Values estimated by a neural network (not simulated directly).

With ML-r2SCAN, we obtain for Ga4Au3Ba2Si (space group P-4m2, #115) a bare plasma frequency ω_pl of 4.19 eV.
Calculations on GaAg2Ba (space group Pnma, #62) with ML-r2SCAN yield a bare plasma frequency ω_pl of 2.30 eV.
Calculations on Al2NiNb (space group P4/mmm, #123) with ML-r2SCAN yield a bare plasma frequency ω_pl of 4.52 eV.
Calculations on Mn4BaN3 (space group P4/mmm, #123) with ML-r2SCAN yield a bare plasma frequency ω_pl of 2.27 eV.